Output of a DFT surrogate (not calculations)

Calculations on 70.1SiO2-29.9Al2O3 glass (mol%) with ML-hybrid DFT (HSE06) (remark: a learned potential made the glass) yield a predicted bandgap energy with band tails included of 5.76 eV.

Calculations on Ta0.46Si0.41La0.13O1.684N0.321 glass with ML-DFT (r2SCAN) (remark: a learned potential made the glass) yield a predicted bandgap energy with band tails included of 3.00 eV.

With ML-DFT (r2SCAN), we obtain for amorphous SiO2/HfO2 with an oxide layer of B (remark: a learned potential made the glass; this method failed a lab check; the HfO2 is largely crystalline) a threshold voltage shift ΔVth of -0.140 V.

Calculations on a Li substitutional on Zn in Ca3O4Zn in P-43m, #215 with ML-hybrid DFT (HSE06) (remark: further charges may be stable) yield an ε(0/1−) − Ev of 0.94 eV.

With ML-DFT (r2SCAN), we obtain for Ge2Sc2Se7 in P21/c, #14 a static dielectric constant ε0 of 12.4.

Calculations on InGaP2(100) [zincblende (110)] on top of lead(II) oxide (100) with ML-r²SCAN+rVV10 (remark: this method failed a lab check) yield a work of separation of 0.30 J/m^2.

With ML-DFT (r2SCAN), we obtain for 76.5GeO2-23.5Nb2O5 glass (mol%) (remark: a learned potential made the glass) an εs of 9.6.

Calculations on Sr2YSbO6 in C2/m with ML-hybrid DFT (HSE06) yield a predicted band-gap energy of 5.67 eV.